compound  symmetry  theory  refractive index at 589 nm (along c)
Cu2CaGeS4  Pmn21, #31  ML-r2SCAN shifted to the HSE06 gap  2.75